Surrogate-model predictions

We ran ML-predicted r2SCAN+rVV10 on Zr3Te (110) (I-4) deposited on PdGe (111) (Pnma) and found that its work of separation is 4 J/m².

We ran ML-predicted r2SCAN+rVV10 on AgI (110) (F-43m) deposited on CuAlSe2 (110) (I-42d) and found that its work of separation is 0.4 J/m².

When LaTe (100) (Fm-3m) deposited on Th3N4 (0001) (R-3m) is calculated with ML-predicted r2SCAN+rVV10 (remark: this method failed a lab check: work of separation), the work of separation is 1.3 J/m².

When Cr (100) (Im-3m) deposited on CuAl2 (101) (I4/mcm) is calculated with ML-predicted r2SCAN+rVV10, the work of separation is 3 J/m².